VPd2 on H-terminated diamond(001)
functional: ML-r2SCAN with HSE06 band edges
remark: this method failed a lab check
Φ_Bn: 4.8 eV

Pb8Zr7SnO24 [No. 221]
functional: ML-r2SCAN meta-GGA
hole effective mass m_p*: 0.9 mₑ

ZnRh2O4(100) [Fd-3m]/Ag2ZnSnS4(110) [I-42m] heterointerface, coincidence cell 2
functional: ML-r2SCAN+rVV10 with HSE06 band edges
ΔE_v (ZnRh2O4 relative to Ag2ZnSnS4): -0.5 eV

Ac2Sm2SeO9 [No. 225], Al_Se center
functional: ML-HSE06 hybrid DFT
remark: further charges may be stable; 4f levels left out
trap level E_t − E_v (0/-1): 0.6 eV

Tl3Cu3Ni12Pd15Rh [No. 8]
functional: ML-r2SCAN meta-GGA
bulk modulus B: 156 GPa

C8H18N2O4 [No. 12]
functional: ML-r2SCAN meta-GGA
electronic contribution to the dielectric constant: 2.4

Hf3In3Te16(100) surface [No. 132]
functional: ML-r2SCAN+rVV10
electron work function: 5.1 eV

Ti2NbC2N [No. 164], Vac_N⁰ center, nitrogen-rich environment
functional: ML-r2SCAN meta-GGA
energy of formation: 2.5 eV

Sc18GeS28 [R3]
functional: ML-r2SCAN+rVV10
predicted band gap: 1.4 eV

monolayer WSi2N4 on Rh(111)
functional: ML-r2SCAN+rVV10 with HSE06 band edges
remark: this method failed a lab check
Φ_Bn: 1.4 eV

OsGeS4 [C2/m]
functional: ML-HSE06 hybrid DFT
predicted band gap: 1.1 eV

In0.3125Ga0.6875As0.6875P0.3125/Zn0.1875Mg0.8125S on GaAs(001)
functional: ML-HSE06 + SOC
remark: this method failed a lab check
ΔE_c (Zn0.1875Mg0.8125S relative to In0.3125Ga0.6875As0.6875P0.3125): 0.6 eV

Co2MnGe(111) [Fm-3m]/Ag3PSe4(010) [Pmn21] contact
functional: ML-r2SCAN+rVV10 with HSE06 band edges
remark: this method failed a lab check
Φ_Bn: 0.8 eV

CsCo2As2 [No. 139]
functional: ML-r2SCAN meta-GGA
G: 32 GPa

CaSnO3 [R3c], Sn and Ca on each other's sites, charge: 0
functional: ML-r2SCAN meta-GGA
total energy change on exchanging the positions of two nearby atoms: 1.9 eV

Ca3YV4O12 [No. 63]
functional: ML-r2SCAN meta-GGA
G: 108 GPa

K3AgO2 [No. 72], K_i center, at the allowed chemical potentials that minimize its formation energy
functional: ML-r2SCAN with HSE06 band edges
remark: further charges may be stable
defect formation energy at mid-gap: 1.8 eV

Ti4Nb3Sn [P4/mmm]
functional: ML-r2SCAN meta-GGA
heat of formation: -0.1 eV atom⁻¹

CuZnAlSe3(100) surface [No. 20]
functional: ML-r2SCAN meta-GGA
surface energy per unit area: 0.5 J/m²

Sc2Rh2Cu [P4/mbm]
functional: ML-r2SCAN meta-GGA
Drude plasma energy ħΩ_p: 3.8 eV

Os(10-10) [P63/mmc]/BaZnO2(10-10) [P3121] contact
functional: ML-r2SCAN+rVV10 with HSE06 band edges
remark: this method failed a lab check
Φ_Bn: 1.6 eV

Zr3Mn6Fe6Rh13 [No. 12]
functional: ML-r2SCAN meta-GGA
predicted band gap: 0.0 eV

1L ZrS3 in contact with PdTe2
functional: ML-r2SCAN+rVV10 with HSE06 band edges
remark: this method failed a lab check
Φ_Bn: 0.2 eV

BaNb2GaF8 [No. 2]
functional: ML-r2SCAN meta-GGA
remark: without LO-TO splitting
highest-frequency Γ mode without LO–TO splitting: 533 cm-1

BaCO3(001) [Pnma]/Lu(0001) [P63/mmc]
functional: ML-r2SCAN+rVV10
remark: this method failed a lab check
work of separation per unit area: 1.2 J/m²

NbHg2PO7 [No. 5]
functional: ML-r2SCAN, quasi-harmonic to first order
average linear CTE at 300 K (r2SCAN): 5 10⁻⁶/K

a-(SiO2)0.548(P2O5)0.219(La2O3)0.151(CaO)0.082
functional: ML-r2SCAN+rVV10
remark: a learned potential made the glass
Young's modulus: 60 GPa

Ti in the Cu matrix (T = 500 K)
functional: ML-r2SCAN meta-GGA
ΔG_seg at grain boundaries: -0.5 eV

a-Hf15Si15C70 (mass density 1.926 g cm⁻³)
functional: ML-r2SCAN+rVV10
remark: a learned potential made the glass
ΔE_f: 0.2 eV atom⁻¹

largely disordered PtTi on top of a-HfO2, interfacial oxygen 2 nm⁻²
functional: ML-r2SCAN meta-GGA
remark: a learned potential made the glass
rigid work of separation: 4.1 J/m²

Ca4SeS3 [No. 123]
functional: ML-r2SCAN meta-GGA
heat of formation: -2.4 eV atom⁻¹

Tl3Cd2Cl7 [Pbam]
functional: ML-r2SCAN+rVV10
hole effective mass m_p*: 1.5 mₑ